Surrogate-model predictions

## diamond-cubic silicon, diffusion of interstitial tantalum, -1 charge state
surrogate HSE06 results
migration barrier: 2.25 eV

## cubic carbon (Fd3̄m, #227), pair made of nitrogen at a substitutional site and vanadium at a substitutional site
ML-estimated HSE06 results
binding energy (positive if they attract) (N_C(+1) + vanadium_C(+1) → N_C–vanadium_C(+2)): 0.44 eV

## 4H-SiC (P63mc), B on C's site next to F on C's site
ML-HSE06 results
binding energy (positive if they attract) (between neutral defects): 3.26 eV

## orthorhombic disilicon dinitride oxide, migration of the Cl_N–V_N pair, +1 charge state
surrogate HSE06 results
migration barrier: 4.84 eV

## wurtzite GaN (P63mc), Mn on Ga's site next to P on N's site
ML-predicted HSE06 results
remark: shallow levels aren't counted
transition level below conduction band (0/-1): 1.08 eV

## wurtzite zinc oxide, diffusion of interstitial hydrogen, -1 charge state
ML-estimated r2SCAN results
migration barrier: 1.13 eV

## α-Al2O3 (R-3c), Ag on Al's site next to Zn on Al's site
ML-predicted HSE06 results
binding energy (positive if they attract) (Ag_Al(-1) + Zn_Al(-1) → Ag_Al–Zn_Al(-2)): -0.13 eV

## w-aluminum nitride, Se_N-Zn_Al pair
ML-HSE06 results
remark: shallow levels aren't counted
transition level above valence band (+4/+2): 0.11 eV

## cubic scandium oxide, Cl_O-Niᵢ pair
ML-HSE06 results
binding energy (positive if they attract) (Fermi level at the conduction band's bottom): 0.64 eV

## β-gallium oxide (C2/m, #12), As_O-W_Ga pair
estimated HSE06 results
remark: shallow levels aren't counted
transition level above valence band (+8/+6): 0.45 eV

## 2H-molybdenum disulfide (P6₃/mmc, #194), Ag_Mo-V_S pair
estimated HSE06 results
binding energy (positive if they attract) (between neutral defects): 1.55 eV

## ferroelectric orthorhombic hafnium oxide, F_O-Lu_Hf pair
surrogate HSE06 results
binding energy (positive if they attract) (F_O(+1) + Lu_Hf(0) → F_O–Lu_Hf(+1)): 0.24 eV

## bixbyite indium oxide, Hf_In-V_O pair
ML-HSE06 results
binding energy (positive if they attract) (Hf_In(+1) + v_O(+2) → Hf_In–v_O(+3)): -0.94 eV

## ceria (CeO₂) (Fm3̄m, #225), Sc_Ce-Cᵢ pair
ML-estimated HSE06 results
binding energy (positive if they attract) (Sc_Ce(-1) + C_i(+2) → Sc_Ce–C_i(+1)): 1.55 eV

## bixbyite yttrium oxide, Zn_Y-Zr_Y pair
estimated HSE06 results
remark: shallow levels aren't counted
transition level below conduction band (+2/+1): 5.03 eV

## rutile TiO2 (P42/mnm), Si on O's site next to a vacancy of O
surrogate HSE06 results
binding energy (positive if they attract) (between neutral defects): 0.9 eV

## α-quartz silica, Kᵢ-Oᵢ pair
ML-HSE06 results
binding energy (positive if they attract) (Fermi level at the conduction band's bottom): 0.6 eV

## rock-salt magnesium oxide, migration of the C_Mg–V_Mg pair, neutral
estimated r2SCAN results
migration barrier: 2.65 eV

## monoclinic IGZO (P2/m, #10), Fe_In-Coᵢ pair, compositionally ordered alloy
ML-HSE06 results
remark: shallow levels aren't counted
transition level above valence band (+2/+1): 1.58 eV

## cubic BAs (F-43m), C on As's site next to interstitial N
estimated HSE06 results
binding energy (positive if they attract) (Fermi level at the valence band's top): 1.84 eV

## zinc-blende indium phosphide (F4̄3m, #216), Ga_P-S_P pair
surrogate HSE06 results
binding energy (positive if they attract) (Fermi level at the conduction band's bottom): 0.55 eV

## rutile tin dioxide, V_Sn-Clᵢ pair
ML-estimated HSE06 results
binding energy (positive if they attract) (v_Sn(-1) + Cl_i(+1) → v_Sn–Cl_i(0)): 2.9 eV

## monoclinic ordered Hf₀.₅Zr₀.₅O₂ (Pc, #7), La_Zr-P_Hf pair, compositionally ordered alloy
ML-HSE06 results
remark: shallow levels aren't counted
transition level above valence band (-2/-4): 5.09 eV

## zinc-blende ZnTe, diffusion of interstitial germanium, +2 charge state
estimated HSE06 results
migration barrier: 0.96 eV